an ML model of the study of adsorption in HSE06 (starting from r2SCAN's structures) gives the (100) surface of Zr2Ir4Zn3 (C2/m) an adsorption energy of S by HSE06 of -1.8 eV.